These calculated values have been blurred a little, so none is exact

Task: estimate the approximate HSE06 hybrid DFT result for a H–Y defect pair (H_i–Y_Sn) in α-tin monoxide (P4/nmm).
Answer: E_b (energy cost of separating the pair) for (Y_Sn–H_i)^{×} from Y_Sn^{•} + H_i^{•} + 2 e⁻ 1.58 eV

Task: estimate the approximate HSE06 hybrid DFT result for As on Si's site next to a vacancy of Si in alpha-quartz SiO2 (P3221) (remark: As_Si–v_Si(-1) has rearranged away from the named sites; the host may rearrange around As_Si–v_Si(-1)).
Answer: E_b (energy cost of separating the pair) for Fermi energy at mid-gap 3.2 eV

Q: What does approximate r2SCAN meta-GGA give for Fe migration by the interstitial mechanism in Si3N4 (P63/m) (β-phase, charge +1, unpaired electrons: 3)?
A: The migration barrier along [0 0 1] is 0.41 eV.

Q: What does approximate HSE06 hybrid DFT give for a vacancy–C defect pair (v_O–C_Al) in α-alumina (R-3c) (remark: a lower state of C_Al–v_O(+4) may be missing; C_Al–v_O(+4) may not be converged; C_Al–v_O(+3) may not be converged; C_Al–v_O can rearrange into a lower defect)?
A: The ε(4+/3+) − E_v is 0.12 eV.